Estimates, from a fitted model

For each compound: ML-estimated band gap [eV]; ML-estimated Young's modulus [GPa]; ML-estimated thermal conductivity λ [W/(cm K)]
BaNa2GaS4 = 3.63, 44.5, 0.0154
HfTeS = 0.69, 54, 0.0313
Ag2MnF6 = 2.79, 25.2, 0.0090
SrSb₂S₆ = 1.83, 41.8, 0.0136
TaHgLaCaSe₆ = 1.22, 59, 0.00499
Sr4AlRuSe8 = 1.07, 52, 0.0062
SrTeMoO6 = 3.60, 71, 0.0150
MoZnZrRb₂F₁₂ = 2.98, 49.3, 0.0113
Li₃Mn₃Si₆Ni₃N₁₃ = 2.48, 202, 0.077
Ba₂Sb₄Te₃O₁₈ = 3.69, 82, 0.0182
Na₂Si₃Sb₂S₁₀ = 2.42, 31.3, 0.0108
In₀.₇₉Ga₀.₂₁P (P6₃mc) = 1.65, 91, 0.120
Si2Se = 1.10, 62, 0.116
Nd₀.₈₅Sm₀.₁₅NbO₄ = 4.60, 142, 0.0232
BaFe0.1In1.9O4 = 2.82, 126, 0.0278
Rb₉Bi₁₃S₂₁.₆Sb₂.₄ = 1.26, 33.8, 0.00485